According to ML-r²SCAN+rVV10, bilayer TaPAs3 (remark: this method failed a lab check) has an interfacial work of separation of 0.362 J m⁻².

At the ML-r²SCAN+rVV10 with HSE06 band edges level, I4_1/amd TiO2 (101) covered by F-43m ZrCoBi (110) shows a hole barrier from ZrCoBi into TiO2 of 2.95 eV.

At the ML-r2SCAN level, Ni3Pd2Cu (space group No. 123) shows a formation enthalpy of 0.05 eV/atom.

According to ML-HSE06, EuCu2SiS4 (space group No. 121) has a predicted bandgap of 2.21 eV.

According to ML-r2SCAN, the (13-1) facet of Ti3ZrGaGe7 (space group No. 5) has a surface energy σ of 1.37 J m⁻².

At the ML-r2SCAN level, TiZn/SiO2 (remark: a learned potential made the glass; this method failed a lab check) shows an effective work function (EWF) of 3.97 eV.

According to ML-r2SCAN, the (111) facet of Ca2InGaO5 (space group No. 9) (from the bulk band edges) has an E_vac − E_VBM of 5.48 eV.

At the ML-r2SCAN level, the (110) facet of TeO3 (tellurium trioxide) (space group No. 33) shows a surface energy σ of 1.07 J m⁻².

According to an ML model of a dielectric-dependent hybrid with spin–orbit coupling, the interface of NaSbO3 with LaIn0.5Lu0.5O3, (001) orientation, at the in-plane lattice constant of SrTiO3 (remark: this method failed a lab check) has an electron barrier from NaSbO3 into LaIn0.5Lu0.5O3 of 3.82 eV.

According to ML-r2SCAN, the (010) facet of Li5TiN3 (space group No. 44) has an E_vac − E_VBM of 3.48 eV.

At the ML-r²SCAN+rVV10 level, BL TiPSe (remark: this method failed a lab check) shows an interfacial work of separation of 0.420 J m⁻².

According to ML-r2SCAN, Ba3Ca2Ni2C2O11 (space group P4/mmm) has a predicted bandgap of 1.30 eV.